ordered In2.5Ga0.5F4 [I-4] | ML-r2SCAN | bandgap pressure coefficient α_P: -149 meV/GPa
BaAs2O6 [C2/c], Te incorporated on the As sublattice | ML-HSE06 (remark: further charges may be stable) | (+1/0) charge transition level below the CBM: 1.9 eV